Ce₈Co₈Ni₇Ir₈ (space group Pm3̄m) by ML-r2SCAN → estimated energy gap 0.0 eV
Ag24BiSb6 (space group Pmmn) by ML-r2SCAN → estimated energy gap 0.0 eV
AgAl(SO₄)₂ (space group C2/m) by ML-r2SCAN → estimated energy gap 4.2 eV
Ba₃Zn₈Al₃ (space group Immm) by ML-r2SCAN → estimated energy gap 0.0 eV
Hf₂CuZn (space group Amm2) by ML-r2SCAN → estimated energy gap 0.0 eV
MgB₂O₄ (magnesium metaborate) (space group C222) by ML-r2SCAN → estimated energy gap 6.6 eV
Ti₄NbCN₄ (space group Fmmm) by ML-r2SCAN → estimated energy gap 0.0 eV
NiGa₂S₄ (nickel gallium sulfide) (space group P3̄m1) by ML-r²SCAN+rVV10 → estimated energy gap 1.1 eV
Sc₃MgC (space group Pm3̄m) by ML-r2SCAN → estimated energy gap 0.0 eV
Li₂MnSi₂O₆ (space group Fdd2) by ML-r²SCAN+U → estimated energy gap 3.8 eV
Sc₂Ti₃InO₃ (space group R3̄) by ML-r2SCAN → estimated energy gap 0.0 eV
PmSm₃Mn₄O₁₀ (space group I4̄c2) by ML-r2SCAN (remark: 4f levels left out) → estimated energy gap 1.2 eV
KMg₂BiTe (space group Pnma) by ML-r²SCAN+rVV10 → estimated energy gap 1.3 eV
MgCuAl (space group Amm2) by ML-r2SCAN → estimated energy gap 0.0 eV
Ba₄SiSeI₂ (space group I4/mmm) by ML-r²SCAN+rVV10 → estimated energy gap 0.0 eV
LaTiZn₄Ga₆ (space group P3̄m1) by ML-r2SCAN → estimated energy gap 0.0 eV